Estimates, from a fitted model

# ML-estimated volume per atom [Å³/atom]; ML-estimated bulk modulus [gigapascals]; ML-estimated highest optical phonon frequency [meV]; ML-estimated enthalpy of formation [eV atom⁻¹]
Tl6Ga2CO14 is 13.14 123 141 -1.2
ZrIn4H10I3N is 19.69 14.0 255 -0.27
Se2O5F2 is 15.11 15.1 129 -0.9
K3PSn2CO3Cl2 is 22.5 22.1 151 -1.6
Dy3CuGeS7 is 20.2 75 52.1 -1.6
HgH6C6K2Br2O is 15.50 12.0 377 -0.37
CaGeAu3 is 20.0 88 26.5 -0.49
RbPO2 is 18.64 23.8 127 -2.2